Neural-network predictions for known or invented materials (not simulated directly)

ML-r2SCAN+rVV10 run on ZrSnN [P4/nmm] finished: energy of formation = -1.2 eV per atom
ML-r2SCAN+rVV10 run on cubic Ni₃Ge(110)/tetragonal NbP(001) stack (remark: this method failed a lab check) finished: work of separation = 4.8 J/m²
ML-r2SCAN run on C₅H₁₆CrN₂O₄ [P1̄] finished: hole mass = 24 m_e
ML-r2SCAN+rVV10 run on La₀.₃Te₀.₄₆S₀.₂₄ glass (remark: a learned potential made the glass) finished: formation energy = -1.2 eV/atom